Output of a DFT surrogate for possibly hypothetical materials (not calculations).

La$_2$Zn$_7$Ga [P$\bar{4}$m2, #115]
functional: ML-r2SCAN
C13: 64 GPa

TiAlCoPt [Pmmm, #47]
functional: ML-r2SCAN
C13: 151 GPa

Se$_6$CuSb$_2$ [P$\bar{6}$2m, #189]
functional: ML-r2SCAN
C13: 21 GPa

Sr$_2$Au$_3$AlSn$_4$ [P$\bar{4}$m2, #115]
functional: ML-r2SCAN
C13: 58 GPa

Sc$_2$LuTe [I$\bar{4}$2m, #121]
functional: ML-r2SCAN+rVV10
C13: 41 GPa

Co2WSi [P4/mmm]
functional: ML-r2SCAN
C13: 199 GPa

Cu15Si4Bi4Pd5 [P-1]
functional: ML-r2SCAN
C13: 81 GPa

Nb8Co2Al9 [P-6m2]
functional: ML-r2SCAN
C13: 94 GPa

Sc$_3$Cu$_2$Al$_4$ [C2/m, #12]
functional: ML-r2SCAN
C13: 43 GPa

SrMg$_3$GeN$_4$ [Cm, #8]
functional: ML-r2SCAN
C13: 63 GPa

Mn4AuO8 [C2/m]
functional: ML-r2SCAN+U
C13: 33 GPa

Ba$_3$B$_2$Sb$_4$ [C2/c, #15]
functional: ML-r2SCAN+rVV10
C13: 20 GPa

GeVIn$_4$ [I4$_1$md, #109]
functional: ML-r2SCAN+U
C13: 41 GPa

Rb$_7$NaZn$_8$As$_8$O$_{32}$ [Pbcn, #60]
functional: ML-r2SCAN
C13: 34 GPa

SrCuTeO$_6$ [P312, #149]
functional: ML-r2SCAN+U
C13: 56 GPa

Mg2PO3 [P-3m1]
functional: ML-r2SCAN+U
C13: 55 GPa